Estimated by a model fitted to DFT

* P63mc AlN(10-10) on I4/mmm SrO2(001): ML-predicted r²SCAN+rVV10 W_sep 1.36 J/m²
* MoP(10-10) (P-6m2)/SrHg(110) (Pm-3m) junction: ML-predicted r²SCAN+rVV10 W_sep 2.25 J/m²
* PaAs2(001) (P4/nmm)/LaCuO2(01-12) (R-3m) junction: ML-predicted r²SCAN+rVV10 (remark: this method failed a lab check: work of separation) W_sep 1.53 J/m²
* Ce(001)/Ga-ended Ti2GaC(0001) (211 MAX type) interface: ML-predicted r²SCAN+rVV10 (remark: this method has passed no lab check, and failed one on pairs that react) W_sep 2.85 J/m²
* Rh(111)/LaPO4(001) (monazite type) interface: ML-predicted r²SCAN+rVV10 (remark: this method failed a lab check: a work of adhesion's change between two substrates) W_sep 0.94 J/m²
* CuAu3(110) (Pm-3m)/Tb2O2Te(103) (I4/mmm) junction: ML-predicted r²SCAN+rVV10 (remark: this method failed a lab check: work of separation) W_sep 1.43 J/m²
* FeNi(100) (P4/mmm)/FeSi(110) (P2_13) junction: ML-predicted r²SCAN+rVV10 (remark: this method failed a lab check: work of separation) W_sep 4.24 J/m²
* ZrCoBi(110) (F-43m)/TlBr(110) (Pm-3m) junction: ML-predicted r²SCAN+rVV10 W_sep 1.14 J/m²
* ErMg(100) (Pm-3m)/ZnCN2(110) (I-42d) junction: ML-predicted r²SCAN+rVV10 (remark: this method failed a lab check: work of separation) W_sep 1.95 J/m²
* Ru(0001) (P6_3/mmc)/GaP(100) (F-43m) junction: ML-predicted r²SCAN+rVV10 (remark: this method failed a lab check: work of separation) W_sep 3.54 J/m²
* WTe2(001) (Pmn2_1)/TaMoN(001) (P4/nmm) junction: ML-predicted r²SCAN+rVV10 W_sep 0.93 J/m²
* ZrGe(001) (Pnma)/Al2O3(11-23) (R-3c) junction: ML-predicted r²SCAN+rVV10 (remark: this method failed a lab check: work of separation) W_sep 1.35 J/m²
* CoGe(001) (C2/m)/ZrTe(10-10) (P-6m2) junction: ML-predicted r²SCAN+rVV10 W_sep 1.84 J/m²
* AgInS2(101) (I-42d)/CdSnP2(101) (I-42d) junction: ML-predicted r²SCAN+rVV10 W_sep 1 J/m²
* VH2(111) (Fm-3m)/NbAs(101) (I4_1md) junction: ML-predicted r²SCAN+rVV10 W_sep 2.29 J/m²
* CaAgAs(10-10) (P-62m)/KInTe2(100) (I4/mcm) junction: ML-predicted r²SCAN+rVV10 W_sep 0.85 J/m²
* BaSb2O6(10-11) (P-31m)/NaErS2(10-11) (R-3m) junction: ML-predicted r²SCAN+rVV10 W_sep 0.9 J/m²
* Fm-3m YB12(111) on Pmmn Cu3Al(100): ML-predicted r²SCAN+rVV10 W_sep 3.94 J/m²
* MoTe2(001) (P2_1/m)/C(100) (Fd-3m) junction: ML-predicted r²SCAN+rVV10 (remark: this method failed a lab check: work of separation) W_sep 0.92 J/m²
* Ni(110) (Fm-3m)/Cu3Al(100) (Pmmn) junction: ML-predicted r²SCAN+rVV10 W_sep 3.67 J/m²
* P63/mmc Cd(0001) on I41/amd MoB(001): ML-predicted r²SCAN+rVV10 W_sep 1.9 J/m²
* Rh(001)/B-ended VB2(0001) (aluminium diboride type) interface: ML-predicted r²SCAN+rVV10 (remark: this method has passed no lab check, and failed one on pairs that react) W_sep 5.28 J/m²
* ZrMo2(111) (Fd-3m)/Sc3InN(100) (Pm-3m) junction: ML-predicted r²SCAN+rVV10 W_sep 3.34 J/m²
* P6/mmm LaGa2(10-11) on Im-3m Na(110): ML-predicted r²SCAN+rVV10 W_sep 0.97 J/m²